Source of all values: a machine-learned model estimating the named method's output, not calculations or measurements. Some random noise has been added.

Next is Ag(111) on Fe2P-structured Pd2Si(11-21) with H at an areal density of 5.6 nm^-2 trapped beneath the film (remark: this method has passed no lab check, and failed one on pairs that react), where estimated r2SCAN+rVV10 puts the work of adhesion (energy per area to part the interface into relaxed surfaces, leaving the impurity where the energy is lower) at about 1.8 J/m2.
Method: estimated DFT-r2SCAN; property: interfacial work of separation (both surfaces relaxed, impurity retained by the one that binds it more strongly); structure: Zn(0001) bonded to TiO2(110) (rutile type) with 6.5 Cr atoms per square nanometre in between (remark: not checked against measurements); value: 1.3 J/m2.
For reference, the estimated r2SCAN+rVV10 relaxed adhesion energy (work per area to split the interface, minimized over which surface keeps the impurity) for ZrO2(001) (tetragonal zirconia type) covered first with a sheet density of 7.7e14 B atoms per cm² and then with Pd(111) (remark: this method failed a lab check: a work of adhesion's change between two substrates) is 2.0 J/m2.
The value we adopt for the estimated r2SCAN+rVV10 work of separation (relaxed, with the impurity staying on whichever surface gives the lower energy) of Ir(111) on scheelite-structured CaWO4(001) with an amount of Cl equivalent to 0.85 ML where the two meet (remark: this method failed a lab check: a work of adhesion's change between two substrates) is 0.4 J/m2.
The table lists the estimated r2SCAN+rVV10 relaxed adhesion energy (work per area to split the interface, minimized over which surface keeps the impurity) for the interface between Pd(111) and HfO2(101) (tetragonal zirconia type) containing O at an areal density of 2.2 nm^-2 (remark: this method failed a lab check: a work of adhesion's change between two substrates) as about 1.2 J/m2.
